Crystal & Space group & System & Method & Remark & (+1/0) thermodynamic transition level above the valence band edge [eV] \\
\hline
In(IO3)3 & R-3 & terbium substituting for indium & ML-r2SCAN with HSE06 band edges & further charges may be stable; 4f levels left out & 0.9 \\
PN7 & P-4m2 & nitrogen self-interstitial & ML-r2SCAN & further charges may be stable & 1.5 \\